Machine-learning estimates, not calculations

{"formula": "P-43m Cu3NbSe4(100) on Fm-3m NaBr(100)", "xc": "ML-estimated r2SCAN+rVV10", "work of separation (WoS) [J m-2]": 0.5}